Surrogate-model predictions

When silicon-vacancy-assisted migration of silicon-site molybdenum in fluorite-type CoSi₂ is calculated with ML-r²SCAN, the migration barrier is 2.15 eV.